At the ML model of a dielectric-dependent hybrid + spin-orbit coupling level, the junction between KNb0.75Sb0.25O3 and BiSc0.5Lu0.5O3 on a (001) K0.5Ag0.5Ta0.75Sb0.25O3 substrate (remark: this method failed a lab check) shows a VBO (KNb0.75Sb0.25O3 relative to BiSc0.5Lu0.5O3) of -1.13 eV.
At the ML-r2SCAN+rVV10 level, the GaN(11−20)–Ir(001) interface (remark: this method failed a lab check) shows a work of separation of 2.86 J m⁻².
At the ML-r2SCAN+rVV10 level, the (112) surface plane of Au1 Ca6 Pt2 Sr3 [Cmcm] shows a surface energy γ of 0.58 J m⁻².
According to ML-r2SCAN with HSE06's shift, non-crystalline Te-Se-Ge (28 at.% Se and 20 at.% Ge, balance Te) (remark: a learned potential made the glass; this method failed a lab check) has an estimated optical gap E_opt from Tauc extrapolation of 0.87 eV.
At the ML-r2SCAN+rVV10 level, O7 Rh2 W1 [P21/c] shows an estimated band-gap energy of 0.00 eV.
According to ML-HSE, Pm replacing Ge in GeO2 (germanium dioxide) [I-42d] (remark: further charges may be stable; 4f levels left out) has a charge-state transition level (0/+) referenced to the VBM of 1.13 eV.
According to ML-r2SCAN with HSE06 band edges, the InAlAs2(110)/YCu5 interface (remark: this method failed a lab check) has an n-SBH of 0.35 eV.
According to ML-r2SCAN with HSE06 band edges, the SiGe(110)/Zr3Si2 interface (remark: this method failed a lab check) has an n-SBH of 0.53 eV.